{"compound": "Na3Te21As14P11", "space_group": "Ia-3", "method": "ML-r2SCAN+rVV10", "electron effective mass [m0]": 0.6}